# Predictions of a model fitted to DFT for possibly hypothetical materials

According to an ML model of the study of a defect (r2SCAN+rVV10, against HSE06's band edges), interstitial N in BaSn2S3 [P21/m] (remark: further charges may be stable) has an E_form (mid-gap Fermi level, growth conditions favoring the defect) of 2.53 eV. According to ML-r2SCAN with HSE06 band edges, Cl on O's site in ZnGeO3 [R3c] (in the growth that favours it most) (remark: further charges may be stable) has a formation energy with the Fermi level at midgap of 2.17 eV. At the ML model of the study of a defect (r2SCAN, against HSE06's band edges, with one trapped carrier's self-interaction removed) level, O on the N site (O_N) in C₃₈H₃₄N₆ [P-1] (remark: further charges may be stable) shows an E_form (mid-gap Fermi level, growth conditions favoring the defect) of 1.32 eV. According to ML-r2SCAN with HSE06 band edges, a vacant P site (Va_P) in CaYPTe [R3m] (in the growth environment that most promotes this defect) (remark: further charges may be stable) has a formation energy with the Fermi level at midgap of -0.02 eV. At the ML-r2SCAN+rVV10 with HSE06 band edges level, Ga vacancy in Ag3AlGa2Se6 [I-4] (in the growth that favours it most) (remark: further charges may be stable) shows a formation energy with the Fermi level at midgap of 1.79 eV. According to ML-r2SCAN with HSE06 band edges, N on the As site (N_As) in PtSi₃As₂ [P1] (in the growth environment that most promotes this defect) (remark: further charges may be stable) has a formation energy with the Fermi level at midgap of 2.40 eV. At the ML-r2SCAN+rVV10 with HSE06 band edges level, Ca on Ba's site in CsBaCaH3S [I4mm] (in the growth that favours it most) (remark: further charges may be stable) shows a formation energy with the Fermi level at midgap of 0.39 eV. At the ML model of the study of a defect (r2SCAN+rVV10, against HSE06's band edges) level, Nb on the Zr site (Nb_Zr) in ZrSnO₃ [R-3] (remark: further charges may be stable) shows an E_form (mid-gap Fermi level, growth conditions favoring the defect) of 0.77 eV. At the ML-r2SCAN with HSE06 band edges level, Cl on the S site (Cl_S) in HgCd₄S₅ [I-4] (in the growth environment that most promotes this defect) (remark: further charges may be stable) shows a formation energy with the Fermi level at midgap of 0.01 eV. At the ML model of the study of a defect (r2SCAN+rVV10, against HSE06's band edges, with one trapped carrier's self-interaction removed) level, As on the Se site (As_Se) in RbYSe₂ [R-3m] (remark: further charges may be stable) shows an E_form (mid-gap Fermi level, growth conditions favoring the defect) of 0.93 eV. According to ML-r2SCAN with HSE06 band edges, N on the Se site (N_Se) in Ac₂Se₃ [Pnma] (in the growth environment that most promotes this defect) (remark: further charges may be stable) has a formation energy with the Fermi level at midgap of 2.13 eV. At the ML model of the study of a defect (r2SCAN, against HSE06's band edges, with one trapped carrier's self-interaction removed) level, As on In's site in In3RhO6 [Ia-3] (remark: further charges may be stable) shows an E_form (mid-gap Fermi level, growth conditions favoring the defect) of 0.54 eV. At the ML model of the study of a defect (r2SCAN, against HSE06's band edges) level, the Ag interstitial (Agᵢ) in SiC [P6₃mc] (remark: further charges may be stable) shows an E_form (mid-gap Fermi level, growth conditions favoring the defect) of 8.67 eV. According to ML-r2SCAN with HSE06 band edges, vanadium on the Al site in AgAl₃As₂Se₂ [P-4m2] (in the growth environment that most promotes this defect) (remark: further charges may be stable) has a formation energy with the Fermi level at midgap of 1.08 eV. According to an ML model of the study of a defect (r2SCAN+rVV10, against HSE06's band edges), interstitial F in SiSeO [P21/c] (remark: further charges may be stable) has an E_form (mid-gap Fermi level, growth conditions favoring the defect) of 1.13 eV. According to ML-r2SCAN with HSE06 band edges, Si on V's site in K3V2In15Pt3S32 [Fmm2] (in the growth that favours it most) (remark: further charges may be stable) has a formation energy with the Fermi level at midgap of 0.78 eV. At the ML-r2SCAN with HSE06 band edges level, interstitial H in Mg3(BO3)2 [Pnnm] (in the growth that favours it most) (remark: further charges may be stable) shows a formation energy with the Fermi level at midgap of 2.02 eV. At the ML model of the study of a defect (r2SCAN+rVV10, against HSE06's band edges) level, Sn on the Sb site (Sn_Sb) in Mg₃Sb₂ [P-3m1] (remark: further charges may be stable) shows an E_form (mid-gap Fermi level, growth conditions favoring the defect) of 0.47 eV. At the ML model of the study of a defect (r2SCAN+rVV10, against HSE06's band edges) level, the H interstitial (Hᵢ) in Pb₂SbI [R-3m] (remark: further charges may be stable) shows an E_form (mid-gap Fermi level, growth conditions favoring the defect) of 1.46 eV. At the ML-r2SCAN with HSE06 band edges level, Zn on the In site (Zn_In) in BaIn₂O₄ [P2₁/c] (in the growth environment that most promotes this defect) (remark: further charges may be stable) shows a formation energy with the Fermi level at midgap of 1.09 eV. According to ML-r2SCAN with HSE06 band edges, S on the P site (S_P) in BaGe₂P₂ [P4₂mc] (in the growth environment that most promotes this defect) (remark: further charges may be stable) has a formation energy with the Fermi level at midgap of 1.25 eV. At the ML-r2SCAN with HSE06 band edges level, Zr on Ca's site in CaZr4O9 [C2] (in the growth that favours it most) (remark: further charges may be stable) shows a formation energy with the Fermi level at midgap of -2.56 eV. At the ML-r2SCAN+rVV10 with HSE06 band edges level, the Th self-interstitial (Thᵢ) in ThMo₆Se₂S₆ [R-3] (in the growth environment that most promotes this defect) (remark: further charges may be stable) shows a formation energy with the Fermi level at midgap of 4.16 eV. According to ML-r2SCAN with HSE06 band edges, the H interstitial (Hᵢ) in CoGeTe [Pbca] (in the growth environment that most promotes this defect) (remark: further charges may be stable) has a formation energy with the Fermi level at midgap of 1.26 eV.